* Sr3Ca2Eu3In13Sb13 (R3, #146): ML-r²SCAN+rVV10 ρλ along the worst axis 409 ×10⁻¹⁶ Ω m²
* WCr2B6 (tungsten chromium boride) (P-3m1, #164): ML-r2SCAN optical reflectivity R at 450 nm 47.8 %